triclinic Ti3Ni6B4MoPd3 in #1; ML-r2SCAN meta-GGA; heat of formation -0.5 eV atom⁻¹
hexagonal Sc6CoNiRu in #173; ML-r2SCAN meta-GGA; heat of formation -0.3 eV atom⁻¹
monoclinic TiNb2Al2CrO8 in #6; ML-r2SCAN+U; heat of formation -2.8 eV atom⁻¹
monoclinic Y2CdTi2S7 in #12; ML-r2SCAN meta-GGA; heat of formation -1.7 eV atom⁻¹